crystal & symmetry & functional & result \\
\hline
Be2(BO3)(OH) & P21 & ML-r²SCAN & lattice vibrational free energy at 600 K 93 meV per atom \\
Rh2TiAl & I4/mmm & ML-r²SCAN & maximum ρλ over the transport axes 94 ×10⁻¹⁶ Ω m² \\
monoclinic RbTaOBr$_2$Cl$_2$ & C2, No. 5 & ML-r2SCAN+rVV10 & cohesive energy with SOC 4.37 eV atom⁻¹ \\
film of BiSe$_2$(10-1) [C2/m] on TaON(100) [P2$_1$/c] & - & ML-r2SCAN+rVV10 & minimum interfacial distance 2.24 Å \\
cubic BaSrMgAl intermetallic & F-43m, No. 216 & ML-r²SCAN & estimated E$_{gap}$ with SO coupling 0.01 eV \\
tetragonal CeRh$_2$Au intermetallic & P4/mbm, No. 127 & ML-r²SCAN & density of states at the Fermi level with spin-orbit coupling 0.533 per eV per atom \\
tetragonal Sc$_2$NbIn$_3$Sb$_5$Pt$_{10}$ & I4/mmm, No. 139 & ML-r²SCAN & L* value 80.4 \\
triclinic Na$_3$Cd$_8$Fe$_3$Cu$_2$O$_{19}$ & P1, No. 1 & ML-r²SCAN & Poisson's ratio 0.333 \\